Surrogate-model predictions

When the 1NN complex of a single Al vacancy with one W atom in place of a host Al atom in 2H-AlN is calculated with estimated HSE06, the binding energy (positive if they attract) (W_Al(0) + v_Al(-3) → W_Al–v_Al(-3)) is 0.6 eV.
We ran ML-predicted HSE06 on a complex of copper on the calcium site and tin replacing a calcium atom in fluorite CaF2 (remark: shallow levels aren't counted) and found that its ε(-3/-5) above the valence band maximum is 9.29 eV.
We ran ML-HSE06 on Cl at an O site next to Te substituting for O in Si2N2O (Cmc21) and found that its E_B (neutral) is 0.32 eV.
When Re on the Ti sublattice directly beside a single Ti vacancy in rutile (TiO2) is calculated with estimated HSE06 (remark: shallow levels aren't counted), the transition level below conduction band (-3/-4) is 0.26 eV.
When the V_Hf defect paired with substitutional As on the Hf site at nearest-neighbour distance in monoclinic HfO2 is calculated with ML-HSE06, the stabilization energy of the pair in As_Hf(-1) + v_Hf(-4) → As_Hf–v_Hf(-5) is -0.1 eV.
When the Ta interstitial in charge state 0 in Al2O3 (R-3c) (corundum) is calculated with estimated HSE06, the migration energy is 2.26 eV.
We ran surrogate HSE06 on the K_Mo-N_S pair in bulk 2H-MoS2 (remark: shallow levels aren't counted) and found that its location of ε(-2/-3) above the valence band edge is 1.23 eV.
We ran estimated hybrid DFT (HSE06) on interstitial vanadium next to tin incorporated on the silicon sublattice in zircon-type HfSiO4 (remark: shallow levels aren't counted) and found that its ε(2-/3-) − E_v is 6.77 eV.
We ran surrogate HSE06 on substitutional Cl on the C site with Be at an interstitial site as its nearest neighbour in 4H-SiC (P63mc) (remark: shallow levels aren't counted) and found that its +5/+3 thermodynamic level below the CBM is 2.71 eV.
When a vacant Si site next to a Cr atom at an interstitial site in α-quartz SiO2 is calculated with ML-estimated HSE06 (remark: shallow levels aren't counted), the charge transition level (0/-1) below the conduction band minimum is 3.55 eV.
When a nearest-neighbor pair of substitutional Te on the N sublattice and F substituting for N in α-GaN is calculated with estimated HSE06, the neutral binding energy is 1 eV.
When a complex of Ca substituting for Ga and Sc at an In site in crystalline InGaZnO4, with Ga and Zn ordered in rows is calculated with estimated HSE06, the energy lowering upon pairing, Ca_Ga(+1) + Sc_In(0) → Ca_Ga–Sc_In(+1) is 0.19 eV.
We ran surrogate HSE06 on Cl_O + V_O complex in charge state +3 in MgO (rock-salt) and found that its kinetic barrier to long-range diffusion is 2.28 eV.
We ran ML-estimated HSE06 on a nearest-neighbor pair of interstitial N and a F_i interstitial in Hf0.5Zr0.5O2 in hafnia's polar orthorhombic form, with Hf and Zr in alternate (001) planes (remark: shallow levels aren't counted) and found that its ε(+3/+2) referenced to the valence band edge is 0.92 eV.
We ran surrogate HSE06 on P substituting for O paired with an interstitial Ni atom at nearest-neighbour distance in argutite (GeO2) (remark: shallow levels aren't counted) and found that its distance of the +2/+1 level below the conduction band is 2.36 eV.
When the Zn_Ga-O_i complex in β-Ga2O3 is calculated with estimated HSE06, the association energy for Zn_Ga(-1) + O_i(-2) → Zn_Ga–O_i(-3) is -0.63 eV.